A fitted model's guesses for known or invented materials (not calculations).

We ran ML-r²SCAN on rhombohedral NOTi3 (space group R-3) and found that its bulk modulus B0 is 224 GPa.
We ran ML-r2SCAN+rVV10 on monoclinic S2SnSr2Te2 (space group P21/m) and found that its bulk modulus B0 is 34.2 GPa.